# Output of a DFT surrogate

| Crystal | Functional | Remark | Result |
|---|---|---|---|
| cadmium selenide/gallium antimonide interface on a (001) ZnTe substrate | ML-HSE06 + SOC | this method failed a lab check | conduction-band edge of GaSb above that of CdSe 0.71 eV |
| zinc oxide/indium nitride interface on a (0001) GaN substrate | ML-HSE06 + SOC | this method failed a lab check | conduction-band edge of InN above that of ZnO -1.03 eV |